Surrogate-model predictions

| Compound | Space group | Case | Method | Remark | Result |
|---|---|---|---|---|---|
| α-Al2O3 | - | As atom at an interstitial site with charge +1 | ML-HSE06 | - | activation energy for migration 2.17 eV |
| ZnS | F-43m | migration of interstitial Ta, zinc-blende, charge +2 | ML-r2SCAN | - | migration barrier 1.19 eV |
| 2H-MoS2 | P63/mmc | Mg_Mo substitution beside Be at a Mo site | ML-estimated HSE06 | shallow levels aren't counted | transition level above valence band (0/-1) 0.35 eV |
| cubic GaP | - | Mg on Ga's site next to interstitial C | surrogate HSE06 | - | binding energy with the Fermi level at the conduction band's bottom -0.48 eV |
| zinc-blende CdTe | F-43m | I_Te-Cu_i pair | ML-estimated HSE06 | - | binding energy for I_Te(+1) + Cu_i(+1) + 2 e⁻ → I_Te–Cu_i(0) -0.1 eV |
| c-Si | - | interstitial Cl next to interstitial F | ML-estimated HSE06 | - | binding energy (positive if they attract) (Cl_i(+1) + F_i(+1) → Cl_i–F_i(+2)) 0.17 eV |
| wurtzite ZnO | P63mc | nearest-neighbour pair of an empty Zn lattice site and one C atom in place of a host O atom | ML-HSE06 | - | energy lowering upon pairing, C_O(0) + v_Zn(0) → C_O–v_Zn(0) 3.59 eV |
| α-calcium fluoride | - | Ag on the Ca site adjacent to vanadium at an interstitial site | ML-estimated HSE06 | shallow levels aren't counted | (-1/-2) thermodynamic transition level above the valence band edge 8.78 eV |